Surrogate-model predictions

We ran surrogate r²SCAN+rVV10 on cubic NiAl (110)/cubic NbN (100) and found that its ideal work of separation (W_sep) is 2 J/m².

When CsCl-type ErMg (110)/face-centered cubic Pb (111) is calculated with surrogate r²SCAN+rVV10, the ideal work of separation (W_sep) is 1.7 J/m².

We ran surrogate r²SCAN+rVV10 on hexagonal WC (10-10)/L21 Co2FeGa (100) and found that its ideal work of separation (W_sep) is 5.4 J/m².

When CsCl-type YAg (100)/tetragonal Fe2B (211) is calculated with surrogate r²SCAN+rVV10, the ideal work of separation (W_sep) is 3.9 J/m².

We ran surrogate r²SCAN+rVV10 on F-43m YNiSb(110) on P4/nmm BaHBr(001) and found that its ideal work of separation (W_sep) is 0.4 J/m².

We ran surrogate r²SCAN+rVV10 on Al3Sc (111) on BaSO4 (100) (baryte structure) (remark: this method failed a lab check: a work of adhesion's change between two substrates) and found that its separation work is 0.7 J/m².

We ran surrogate r²SCAN+rVV10 on CsCl-type PrMg (110)/tetragonal Ta3B2 (100) and found that its ideal work of separation (W_sep) is 3 J/m².

We ran surrogate r²SCAN+rVV10 on tetragonal WSi2 (001)/cubic MgSe2 (100) (remark: this method failed a lab check: work of separation) and found that its ideal work of separation (W_sep) is 1.2 J/m².

We ran surrogate r²SCAN+rVV10 on hexagonal BaAg5 (0001)/orthorhombic inverse perovskite Sr3SiO (010) (remark: this method failed a lab check: work of separation) and found that its ideal work of separation (W_sep) is 1 J/m².

We ran surrogate r²SCAN+rVV10 on tetragonal YSi2 (001)/orthorhombic LiC (101) (remark: this method failed a lab check: work of separation) and found that its ideal work of separation (W_sep) is 0.5 J/m².

When Pnma PtSi(011) on P63/mmc CrSb(0001) is calculated with surrogate r²SCAN+rVV10, the ideal work of separation (W_sep) is 2 J/m².

When NaCl-type PaAs (100)/tetragonal MgF2 (100) is calculated with surrogate r²SCAN+rVV10 (remark: this method failed a lab check: work of separation), the ideal work of separation (W_sep) is 0.6 J/m².

We ran surrogate r²SCAN+rVV10 on scheelite-type CaWO4 (001)/tetragonal BiOF (001) and found that its ideal work of separation (W_sep) is 0.8 J/m².

When hexagonal NbB2 (10-11)/hexagonal Mg (10-10) is calculated with surrogate r²SCAN+rVV10, the ideal work of separation (W_sep) is 2 J/m².

When tetragonal BaTiO3 (210)/SnSe (111) (Cmcm) is calculated with surrogate r²SCAN+rVV10, the ideal work of separation (W_sep) is 0.9 J/m².

When Co (0001) on RuSi (110) (caesium chloride structure) is calculated with surrogate r²SCAN+rVV10 (remark: this method has passed no lab check, and failed one on pairs that react), the separation work is 3.8 J/m².

When hexagonal YGa2 (10-11)/tetragonal Cr5B3 (001) is calculated with surrogate r²SCAN+rVV10, the ideal work of separation (W_sep) is 3.6 J/m².

We ran surrogate r²SCAN+rVV10 on CsCl-type TiTc (111)/cubic YB12 (111) and found that its ideal work of separation (W_sep) is 5.3 J/m².

When Pm-3m ZrIr3(111) on Pcca BiGaO3(010) is calculated with surrogate r²SCAN+rVV10 (remark: this method failed a lab check: work of separation), the ideal work of separation (W_sep) is 1.2 J/m².

When hexagonal Pm (0001)/cubic TaN (100) is calculated with surrogate r²SCAN+rVV10, the ideal work of separation (W_sep) is 2.4 J/m².

When orthorhombic Cu3Sn (100)/orthorhombic CaAg (111) is calculated with surrogate r²SCAN+rVV10, the ideal work of separation (W_sep) is 1.8 J/m².

When hexagonal NbN (10-10)/orthorhombic CrB (021) is calculated with surrogate r²SCAN+rVV10, the ideal work of separation (W_sep) is 4.4 J/m².

We ran surrogate r²SCAN+rVV10 on orthorhombic SnS (100)/cubic BaSnO3 (110) and found that its ideal work of separation (W_sep) is 0.9 J/m².

We ran surrogate r²SCAN+rVV10 on monoclinic BaBiO3 (10-1)/β-Mg2Si (110) and found that its ideal work of separation (W_sep) is 3 J/m².

When Zn (0001) on KCl (110) (rock salt structure) is calculated with surrogate r²SCAN+rVV10 (remark: this method failed a lab check: a work of adhesion's change between two substrates), the separation work is 0.4 J/m².

When full-Heusler Co2MnAl (100)/cubic IrP3 (100) is calculated with surrogate r²SCAN+rVV10 (remark: this method failed a lab check: work of separation), the ideal work of separation (W_sep) is 3.4 J/m².

We ran surrogate r²SCAN+rVV10 on hexagonal ScB2 (11-20)/tetragonal PaAs2 (001) and found that its ideal work of separation (W_sep) is 1.9 J/m².

We ran surrogate r²SCAN+rVV10 on orthorhombic CoB (001)/cubic ErSb (100) and found that its ideal work of separation (W_sep) is 2.3 J/m².

When Co (0001) on YB-terminated YB2 (11−21) (aluminium diboride structure) is calculated with surrogate r²SCAN+rVV10 (remark: this method has passed no lab check, and failed one on pairs that react), the separation work is 3.9 J/m².

When tetragonal TiAl (001)/hexagonal WS2 (0001) is calculated with surrogate r²SCAN+rVV10 (remark: this method failed a lab check: work of separation), the ideal work of separation (W_sep) is 2.1 J/m².

We ran surrogate r²SCAN+rVV10 on tetragonal CuAu (001)/cubic Ar (110) (remark: this method failed a lab check: work of separation) and found that its ideal work of separation (W_sep) is 0.2 J/m².

When trigonal SrMg2Bi2 (0001)/monoclinic As2Te3 (001) is calculated with surrogate r²SCAN+rVV10, the ideal work of separation (W_sep) is 0.5 J/m².